Approximate values from a learned model for known or invented materials (not calculations).

ML-r²SCAN+rVV10 predicts that the RuB2 (110) [Pmmn]/TbMg (100) [Pm-3m] interface (remark: this method failed a lab check) has a work of separation of 3.60 J/m^2.
ML-r²SCAN with HSE06 band edges predicts that a Cu_i center in ZnWN2 (P63/mmc) (remark: further charges may be stable) has a (+/0) level relative to the valence band maximum of 1.10 eV.
ML-r²SCAN, quasi-harmonic to first order predicts that AgZn2YS4 (I-42m) has a direction-averaged linear expansion coefficient α_L(300 K) computed with the r2SCAN functional of 5.8 ×10⁻⁶ K⁻¹.
ML-DD-r²SCANH gives ZnCO3 (P63/mmc) an estimated E_gap of 6.99 eV.